# Estimates from a network trained on simulations for materials that may not exist (not first-principles results)

We ran ML-r²SCAN+rVV10 on GeBeI$_4$ (No. 88) and found that its magnetic moment is 0.000 μB per atom.